| formula | space group | theory | frequency of the highest phonon mode [cm^-1] |
|---|---|---|---|
| Ag2KBr3 | Pmmn | ML-r2SCAN+rVV10 | 171 |
| PbBi2TlCs2Cl11 | P-1 | ML-r2SCAN+rVV10 | 267 |
| InNbTa4Ca2Ge2O18 | P-1 | ML-r2SCAN | 931 |
| InAsSeO3 | P2 | ML-r2SCAN | 834 |
| Ti4Pd3BaO12 | I23 | ML-r2SCAN | 738 |
| CaCo3P3O12 | Imma | ML-r2SCAN+U | 1162 |
| Pb2Cs2Ge2O7 | P-3 | ML-r2SCAN | 872 |
| Sn3Hf2Se7 | P21/m | ML-r2SCAN | 226 |
| La2NiS4 | P42/ncm | ML-r2SCAN+U | 351 |
| CaGa2As2 | P21/c | ML-r2SCAN | 276 |
| SnFeAg2S4 | I-42m | ML-r2SCAN | 347 |
| RbO2H2F | P-421m | ML-r2SCAN | 3538 |
| Ni(NO3)2 | P-1 | ML-r2SCAN+rVV10 | 1595 |
| AlFeMnMo | F-43m | ML-r2SCAN | 362 |
| LiCuNO3F2 | P63/m | ML-r2SCAN | 1545 |
| Mn2ZrHfGe2 | I4/mmm | ML-r2SCAN | 289 |